Estimates for ideal, clean interfaces

Cu(100) on top of β-W(100); surrogate r²SCAN+rVV10; work of separation (WoS) 4.7 J/m²
Nb6C5(021) on top of Si2N2O(100); surrogate r²SCAN+rVV10 (remark: this method failed a lab check: work of separation); work of separation (WoS) 2.49 J/m²
Fd-3m LaNi2(100) on P6/mmm ThNi2(10-11); surrogate r²SCAN+rVV10; work of separation (WoS) 2.69 J/m²
MgPd(100) on top of Nb4AlC3(0001); surrogate r²SCAN+rVV10; work of separation (WoS) 3.82 J/m²
Nb(110) on top of BiGaO3(001); surrogate r²SCAN+rVV10 (remark: this method failed a lab check: work of separation); work of separation (WoS) 2.15 J/m²
P63/mmc AuSn(0001) on R-3m Bi2Se3(0001); surrogate r²SCAN+rVV10 (remark: this method failed a lab check: work of separation); work of separation (WoS) 0.62 J/m²
TiO(201) on top of CoSi(110); surrogate r²SCAN+rVV10; work of separation (WoS) 2.49 J/m²
In(101) on top of Nb(110); surrogate r²SCAN+rVV10; work of separation (WoS) 2.65 J/m²
VIr3(110) on top of HgF2(100); surrogate r²SCAN+rVV10 (remark: this method failed a lab check: work of separation); work of separation (WoS) 3.13 J/m²
F-43m AlAs(110) on Pm-3m SrTiO3(100); surrogate r²SCAN+rVV10; work of separation (WoS) 1.03 J/m²
Sn(100) on top of SrNiF6(10-10); surrogate r²SCAN+rVV10 (remark: this method failed a lab check: work of separation); work of separation (WoS) 1.59 J/m²
TaB2(10-11) on top of Ca4Sb2O(001); surrogate r²SCAN+rVV10 (remark: this method failed a lab check: work of separation); work of separation (WoS) 1.12 J/m²
LaGa2(0001) on top of hexagonal NbN(10-10); surrogate r²SCAN+rVV10; work of separation (WoS) 2.88 J/m²
Mg3Sb2(0001) on top of BaMg2Sb2(0001); surrogate r²SCAN+rVV10; work of separation (WoS) 1.26 J/m²
P4/mbm Nb3B2(110) on P-3m1 TiTe2(0001); surrogate r²SCAN+rVV10; work of separation (WoS) 1.9 J/m²
Ba(110) on top of TiO2(100) (rutile type); surrogate r²SCAN+rVV10 (remark: this method failed a lab check: a work of adhesion's change between two substrates); interfacial cleavage energy 1.74 J/m²
YPt2(110) on top of Cu2ZnGeS4(110); surrogate r²SCAN+rVV10 (remark: this method failed a lab check: work of separation); work of separation (WoS) 1.78 J/m²
AlB2(10-11) on top of CuBS2(101); surrogate r²SCAN+rVV10 (remark: this method failed a lab check: work of separation); work of separation (WoS) 1.5 J/m²
CuBS2(103) on top of CaCO3(0001); surrogate r²SCAN+rVV10; work of separation (WoS) 0.76 J/m²
P4/mbm Hf3Ge2(110) on Cmcm TiSi2(010); surrogate r²SCAN+rVV10; work of separation (WoS) 3.62 J/m²
PrB6(111) on top of MgMoN2(0001); surrogate r²SCAN+rVV10 (remark: this method failed a lab check: work of separation); work of separation (WoS) 1.88 J/m²
V3S(110) on top of AlSb(100); surrogate r²SCAN+rVV10 (remark: this method failed a lab check: work of separation); work of separation (WoS) 1.82 J/m²
NiGe(101) on top of YB2(10-10); surrogate r²SCAN+rVV10; work of separation (WoS) 4.09 J/m²
HfS2(0001) on top of InI(001); surrogate r²SCAN+rVV10; work of separation (WoS) 0.27 J/m²
Ag(100) on top of HoMg(100); surrogate r²SCAN+rVV10; work of separation (WoS) 2.26 J/m²
Fm-3m Cu(100) on I-42d MgGeP2(110); surrogate r²SCAN+rVV10 (remark: this method failed a lab check: work of separation); work of separation (WoS) 1.92 J/m²
Ni(111) on top of lithium niobate-type LiTaO3(10−10); surrogate r²SCAN+rVV10 (remark: this method failed a lab check: a work of adhesion's change between two substrates); interfacial cleavage energy 1.46 J/m²
P4/nmm InBi(001) on P63/mmc Co(10-10); surrogate r²SCAN+rVV10; work of separation (WoS) 1.83 J/m²
V2MoO8(010) on top of SnTe(110); surrogate r²SCAN+rVV10; work of separation (WoS) 0.96 J/m²
I4/m Ti5Se4(100) on Pnnm Pd2B(110); surrogate r²SCAN+rVV10; work of separation (WoS) 1.15 J/m²
Pt2Ge3(100) on top of PtS(100); surrogate r²SCAN+rVV10 (remark: this method failed a lab check: work of separation); work of separation (WoS) 2.67 J/m²
Ag(110) on top of cubic CdS(100); surrogate r²SCAN+rVV10 (remark: this method failed a lab check: work of separation); work of separation (WoS) 1.1 J/m²